This document contains no calculations or measurements, only machine-learned estimates of what each named method would give. Some random noise has been added.

Density functional theory with ML-predicted HSE06 hybrid DFT puts the Eb for neutral pair from neutral constituents (energy cost of separating the pair) for the Se-Ti pair (Se_F–Ti_Ca) in fluorite calcium fluoride at 6.5 eV.
We consider MoSe2 monolayer with one phosphorus atom in place of a host Se atom sitting right next to the boron-on-Mo substitution (remark: all defects neutral), for which the ML-predicted HSE06 hybrid DFT pair binding energy is 1.2 eV.
Entry for Be on La's site next to S on O's site in hexagonal La2O3 (P-3m1): ML-predicted HSE06 hybrid DFT binding energy (positive if they attract) (between neutral defects) = 0.5 eV.
This section concerns tungsten at an interstitial site at the interface that Si(001) forms with AuCu (remark: an idealized interface), whose bulk-to-interface transfer energy (dopant energy at the best interface site minus that in the semiconductor) in ML-predicted r2SCAN meta-GGA is -1.5 eV.
For a system consisting of a nearest-neighbor Zr_Ge–P_Si pair in zinc blende Si0.5Ge0.5 (an ordered alloy), the ML-predicted HSE06 hybrid DFT binding energy (positive if they attract) (between neutral defects) is 1.5 eV.
The ML-predicted HSE06 hybrid DFT functional places the Eb (neutral pair from neutral constituents, > 0 is attractive) for a vacancy of Ga next to Co on Ga's site in β-Ga2O3 (C2/m) at about 1.0 eV.
The ML-predicted r2SCAN meta-GGA number for the interfacial segregation energy of an interstitial hafnium atom at the interface between HfRh (relaxed from COD 1522742) and Si(001) (remark: an idealized interface) is about -3.5 eV.
Checked the ML-predicted HSE06 hybrid DFT binding energy for neutral pair from neutral constituents (energy released on pairing) for gold at the germanium position adjacent to an interstitial lithium atom in zinc-blende Si0.5Ge0.5 (F-43m, No. 216, long-range-ordered alloy) and got about 1.11 eV.
ML-predicted r2SCAN meta-GGA puts the best-site segregation energy (interface minus semiconductor interior) for a single fluorine interstitial at the plane of contact between ZrW2 and Si(110) (remark: an idealized interface) at about -1.3 eV.
With ML-predicted HSE06 hybrid DFT, the association energy (neutral defects, energy released on pairing) for a vacancy–copper defect pair (v_Ge–Cu_Ge) in diamond-cubic Ge is 0.8 eV.
The ML-predicted r2SCAN meta-GGA result for the segregation energy (dopant energy at the best interface site minus that inside the semiconductor) of a single carbon interstitial at the buried interface of ScIr-covered Si(110) (remark: an idealized interface) is -1.5 eV.
According to ML-predicted HSE06 hybrid DFT, the binding energy E<sub>b</sub> for neutral defects (energy cost of separating the pair) for P replacing Si complexed with P replacing Si (P<sub>Si</sub>–P<sub>Si</sub>) in zinc-blende SiGe (atomically ordered alloy) equals 0.6 eV.
For Cu(001) deposited over sulfur at a coverage of 2/3 ML on corundum-type Al2O3(11-20) (remark: not checked against measurements), the relaxed work of adhesion at the ML-predicted r2SCAN meta-GGA level of theory is 0.1 J/m².
Estimated relaxed interfacial work of separation for Ni2Si(210) coated with NiAl(110), with 11.3 atoms/nm² of boron at the boundary (remark: not checked against measurements) (ML-predicted r2SCAN meta-GGA): 2.8 J/m².
We consider Li on Si's site next to Mg on Ge's site in zinc-blende SiGe (F-43m, an ordered alloy), for which the ML-predicted HSE06 hybrid DFT pair binding energy for neutral defects (positive if bound) is 2.2 eV.
